Approximate values: calculated results with some random noise added.

For reference, the approximate HSE dopant energy at the interface relative to that in bulk Si0.5Ge0.5 for Be_Ge or Be_Si at the Si0.5Ge0.5/Si(001) interface (1.69×10¹⁴ per cm²) (remark: the alloy is an ordered stand-in) is about 0.1 eV.
In approximate r²SCAN, the dopant energy at the interface relative to that in bulk Al0.5Ga0.5As associated with substitutional Si on the Al or Ga site at the Al0.5Ga0.5As/GaAs(001) heterointerface (1.56×10¹⁴ per cm²) is about -0.1 eV.
The approximate r²SCAN value of the dopant energy at the interface relative to that in bulk Si0.75Ge0.25 for the oxygen interstitial defect at the interface formed by Si0.75Ge0.25 on the (001) face of silicon (0.84×10¹⁴ per cm²) (remark: the alloy is an ordered stand-in; a nearly equal site gives another shift) is 0.04 eV.
For a system consisting of the Na interstitial at the interface between Ge and the Si(110) substrate (1.59×10¹⁴ per cm²), the approximate HSE segregation energy relative to bulk germanium is 0.03 eV.
